Surrogate-model predictions

{"formula": "orthorhombic ZrPtGe(101) deposited on face-centered cubic Ni(110)", "xc": "surrogate r²SCAN+rVV10", "work of separation [J/m²]": 3.7}